Machine-learning estimates, not calculations

| Crystal | Method | Remark | Ideal work of separation (W_sep) [J/m2] |
|---|---|---|---|
| I4_1/amd tin(100)/Pnnm iron diselenide (101) | surrogate r2SCAN+rVV10 | this method failed a lab check: work of separation | 1.02 |